Rough figures, taken from calculations and perturbed at random

| formula | symmetry | case | theory | remark | result |
|---|---|---|---|---|---|
| 2H-WS2 | - | v_W-H_i pair | approximate hybrid DFT (HSE06) | - | binding energy Eb for EF = Ev + Eg/2 (positive if bound) 1.89 eV |
| alpha-quartz SiO2 | P3221, no. 154 | B_Si-Li_i pair | approximate hybrid DFT (HSE06) | - | binding energy Eb for neutral pair from neutral constituents (positive if bound) 7.19 eV |
| Si | - | Au_Si-H_i pair | approximate hybrid DFT (HSE06) | - | binding energy Eb for Au_Si⁰ + H_i⁺¹ -> (Au_Si-H_i)⁺¹ (positive if bound) 0.46 eV |
| Ge | - | As_Ge-N_Ge pair | approximate hybrid DFT (HSE06) | - | binding energy Eb for neutral pair from neutral constituents (positive if bound) 1.74 eV |
| 4H-SiC | P63mc | C on Si's site next to Ti on Si's site | approximate hybrid DFT (HSE06) | - | binding energy Eb for C_Si⁰ + Ti_Si⁻¹ -> (C_Si-Ti_Si)⁻¹ (positive if bound) 0.38 eV |
| zinc-blende SiGe | F-43m | P on Ge's site next to a vacancy of Ge, an ordered alloy | approximate hybrid DFT (HSE06) | P_Ge–v_Ge(+1) can rearrange into a lower defect; P_Ge–v_Ge can rearrange into a lower defect; v_Ge(0) can rearrange into a lower defect | binding energy Eb for p-type limit, EF = Ev (positive if bound) 0.08 eV |
| cubic diamond (C) | - | O_C-S_C pair | approximate hybrid DFT (HSE06) | - | binding energy Eb for O_C⁰ + S_C⁺¹ -> (O_C-S_C)⁺¹ (positive if bound) 3.92 eV |
| alpha-CaF2 | - | Y_Ca-v_F pair | approximate hybrid DFT (HSE06) | - | binding energy Eb for Y_Ca⁺¹ + v_F⁻¹ -> (Y_Ca-v_F)⁰ (positive if bound) 0.93 eV |
| cubic Y2O3 | - | Ge_Y-Ge_Y pair | approximate hybrid DFT (HSE06) | - | binding energy Eb for neutral pair from neutral constituents (positive if bound) 2.04 eV |
| GaSb | - | v_Sb-H_i pair | approximate hybrid DFT (HSE06) | v_Sb–H_i can rearrange into a lower defect; v_Sb can rearrange into a lower defect | binding energy Eb for neutral pair from neutral constituents (positive if bound) 2.43 eV |
| wurtzite AlN | P63mc | Hf on Al's site next to Si on Al's site | approximate hybrid DFT (HSE06) | - | binding energy Eb for Hf_Al⁻¹ + Si_Al⁺¹ -> (Hf_Al-Si_Al)⁰ (positive if bound) 0.98 eV |
| α-quartz GeO2 | P3121, no. 152 | P_Ge-Y_Ge pair | approximate hybrid DFT (HSE06) | Y_Ge can rearrange into a lower defect | binding energy Eb for P_Ge⁺¹ + Y_Ge⁻¹ -> (P_Ge-Y_Ge)⁰ (positive if bound) 1.44 eV |